formula	space group	case	theory	result
CuAg4Ge2	R-3m	-	ML-r²SCAN	shear modulus 18.1 GPa
lithium nitrate (LiNO3)	Pnma	-	ML-HSE06 with spin-orbit coupling where it matters, over all directions	electron effective mass 2.8 m_e
Ca2FeH6	Fm-3m	at 300 K	ML-r²SCAN	isotopically pure lattice thermal conductivity 23.7 W/(m K)
NaInSi2O6	C2/c	(10-1) surface	ML-r2SCAN+rVV10	surface energy 1.26 J/m2
tetragonal CaHI(001)/half-Heusler LiAlSi(110) interface	-	-	ML-r2SCAN+rVV10 with HSE06 band edges	valence offset (film less substrate) -2.82 eV
Bi4Cs3	Fdd2	-	ML-r2SCAN+rVV10	bulk modulus 12.8 GPa
Mg2H2Se	I4/mmm	-	ML-r²SCAN	electron effective mass 0.37 m_e
MnTaB3	P-4c2	-	ML-r²SCAN	predicted band gap 0.00 eV